Estimates, from a fitted model

# ML-estimated static permittivity
NbCaNaO₄: 13
Cd₂ZrTe₄: 22
Mn3O(SO3)3: 8
ScCoSr₃O₆: 13
Ba1.9Sr0.1Eu3Ta4O15: 34
YLa₃Ca₄O₁₀: 24
Cd₀.₉₅Pb₀.₀₅I₂: 10
Sc2CdF8: 10
Cr₈Nd₆O₃₃: 11
CoAlY₂O₆: 15
Ba₂Tb₀.₉₆Y₀.₀₄NbCe₀.₀₁₈O₆.₀₃₆: 41
cubic K₆ClO₅Br (#216): 6.0
Ba3Sb2S8: 14
Cu₃V₂La₄O₁₄: 18
Gd6BN3O6 (Cmcm): 23
Cu₂ZnF₆: 6.1